Task: estimate the ML model of the study of a defect (r2SCAN+rVV10, against HSE06's band edges) result for calcium in an interstitial position in uzonite (As4S5) (remark: further charges may be stable).
Answer: defect formation enthalpy at mid-gap E_F under the growth conditions most favourable to the defect 2.15 eV

Q: What does an ML model of a dielectric-dependent hybrid with spin–orbit coupling give for β-In0.25Ga1.75O3/β-AlGaO3 on β-Al1.25Ga0.75O3(010) (remark: this method failed a lab check)?
A: The valence band offset (β-In0.25Ga1.75O3 relative to β-AlGaO3) is 0.04 eV.

Q: What does ML-r2SCAN+D3 give for amorphous germanium-silicon-tellurium-selenium (21 at.% Ge, 20 at.% Si, 39 at.% Te and 20 at.% Se) (remark: a learned potential made the glass)?
A: The formation energy E_f is -0.05 eV atom⁻¹.

Task: estimate the ML-r2SCAN+rVV10 with HSE06 band edges result for cubic RbF(100) on top of tetragonal K2PtCl4(001), lattice match 2.
Answer: valence band offset (RbF relative to K2PtCl4) -2.32 eV